Estimated by a model fitted to DFT

- 4H-SiC (P63mc), first-neighbour pair formed by Ge at a site normally held by Si and the Ag_Si substitutional defect: surrogate HSE06 binding energy (positive if they attract) (Ag_Si(0) + Ge_Si(0) → Ag_Si–Ge_Si(0)) -0.07 eV
- tetragonal SrTiO3 (I4/mcm), Fe on Ti's site next to S on O's site: ML-HSE06 energy released by the reaction Fe_Ti(-1) + S_O(+6) → Fe_Ti–S_O(+5) 0.71 eV